Properties predicted by machine learning for real and hypothetical materials (not simulated directly).

ML-r2SCAN run on CuBe15Se16 in Cm, #8 finished: cohesive energy = 3.95 eV atom⁻¹
ML-r2SCAN+rVV10 run on Y5Sc15Ta16SeO3 in R3m, #160 finished: elastic tensor component C13 = 68 GPa
ML-DD-RSH-CAM run on SiS2 in P21/c, #14, boron atom occupying a silicon lattice site (B(Si)) (remark: further charges may be stable) finished: (+1/0) defect level below the bottom of the conduction band = 3.43 eV
ML-r2SCAN run on Rb3LuCl6 in P21/c finished: ω_LO,max = 275 cm⁻¹